Surrogate-model predictions

According to ML-estimated r2SCAN+rVV10, the Pt2Si(100)/RuB2(001) interface has a work of separation per unit area of 3.6 J m-2. At the ML-estimated r2SCAN+rVV10 level, the Ir3Si4(100)/Ta2B(001) interface shows a work of separation per unit area of 4.3 J m-2. At the ML-estimated r2SCAN+rVV10 level, the AlGaAs2(112) [zincblende (110)]/ZnGa2O4(110) interface shows a work of separation per unit area of 1.4 J m-2. At the ML-estimated r2SCAN+rVV10 level, the diamond-type C(110)–Ni(001) interface (remark: this method failed its lab check) shows an interface separation energy of 4.7 J m-2. According to ML-estimated r2SCAN+rVV10, the Mo(110)/PtTe2(0001) interface has a work of separation per unit area of 2.2 J m-2. At the ML-estimated r2SCAN+rVV10 level, P63/mmc Ti3AlC2(0001) on Fm-3m Co(111) shows a work of separation per unit area of 5 J m-2. According to ML-estimated r2SCAN+rVV10, the FeNi3(100)/β-W(100) interface has a work of separation per unit area of 6 J m-2. According to ML-estimated r2SCAN+rVV10, the VIr3(110)/Bi2Te3(0001) interface (remark: this method failed a lab check: work of separation) has a work of separation per unit area of 2.2 J m-2. At the ML-estimated r2SCAN+rVV10 level, the hexagonal GaN(0001)B/Ge(111) interface shows a work of separation per unit area of 1.7 J m-2. According to ML-estimated r2SCAN+rVV10, the ThRh3(110)/Ru(10-10) interface has a work of separation per unit area of 4.6 J m-2. According to ML-estimated r2SCAN+rVV10, the Ba3SnO(110)/Cu2GeSe3(010) interface (remark: this method failed a lab check: work of separation) has a work of separation per unit area of 1.6 J m-2. At the ML-estimated r2SCAN+rVV10 level, the layered boron nitride-type BN(0001)–Ga(010) interface (remark: this method failed its lab check) shows an interface separation energy of 0.3 J m-2. According to ML-estimated r2SCAN+rVV10, the Sn(110)/CsCl(100) interface (remark: this method failed a lab check: work of separation) has a work of separation per unit area of 0.2 J m-2. According to ML-estimated r2SCAN+rVV10, the Ga4GeO8(001)/KHgF3(110) interface has a work of separation per unit area of 1.7 J m-2. According to ML-estimated r2SCAN+rVV10, the TaSi2(0001)/Ni2In3(01-11) interface has a work of separation per unit area of 2.6 J m-2. According to ML-estimated r2SCAN+rVV10, P4/mmm CoPt(101) on Pm-3m NdCd(111) has a work of separation per unit area of 3.4 J m-2. At the ML-estimated r2SCAN+rVV10 level, the VNi3(001)/Rb2PtC2(10-10) interface (remark: this method failed a lab check: work of separation) shows a work of separation per unit area of 0.6 J m-2. At the ML-estimated r2SCAN+rVV10 level, the HfSi(110)/WSi2(001) interface shows a work of separation per unit area of 2.9 J m-2. At the ML-estimated r2SCAN+rVV10 level, the Ti3Ge(101)/Hf3Al3C5(0001) interface shows a work of separation per unit area of 2.9 J m-2. According to ML-estimated r2SCAN+rVV10, the CdSnAs2(100)/Cu2CdSiTe4(001) interface has a work of separation per unit area of 0.6 J m-2. At the ML-estimated r2SCAN+rVV10 level, the YSb(100)/KCl(110) interface (remark: this method failed a lab check: work of separation) shows a work of separation per unit area of 0.4 J m-2. According to ML-estimated r2SCAN+rVV10, the Ru2Si(001)/LaB6(111) interface has a work of separation per unit area of 2.7 J m-2. At the ML-estimated r2SCAN+rVV10 level, the PbF2(111)–Cu(111) interface (remark: this method failed a lab check: a work of adhesion's change between two substrates) shows an interface separation energy of 0.7 J m-2. At the ML-estimated r2SCAN+rVV10 level, Pm-3m YMg(100) on Pnma NiSi(111) shows a work of separation per unit area of 3.4 J m-2. According to ML-estimated r2SCAN+rVV10, the ZrGe2(010)/Cs2PbCl6(100) interface (remark: this method failed a lab check: work of separation) has a work of separation per unit area of 0.3 J m-2. According to ML-estimated r2SCAN+rVV10, the Mo2B(101)–W(110) interface (remark: this method has passed no lab check, and failed one on pairs that react) has an interface separation energy of 5.3 J m-2. At the ML-estimated r2SCAN+rVV10 level, the Nb3Ge(110)/Pd3S(001) interface shows a work of separation per unit area of 4.9 J m-2. At the ML-estimated r2SCAN+rVV10 level, I-42d CuGaTe2(110) on P212121 BaSiO3(001) shows a work of separation per unit area of 0.4 J m-2. According to ML-estimated r2SCAN+rVV10, Pnma Ir2Si(001) on Pm-3m Ca3PN(110) (remark: this method failed a lab check: work of separation) has a work of separation per unit area of 2.2 J m-2. According to ML-estimated r2SCAN+rVV10, the HfB2(11-20)/Bi2MoO6(100) interface (remark: this method failed a lab check: work of separation) has a work of separation per unit area of 2.3 J m-2. At the ML-estimated r2SCAN+rVV10 level, the Cr(100)/hexagonal NbN(10-10) interface shows a work of separation per unit area of 4.3 J m-2. According to ML-estimated r2SCAN+rVV10, the LaH2(111)/Th(100) interface has a work of separation per unit area of 1.6 J m-2.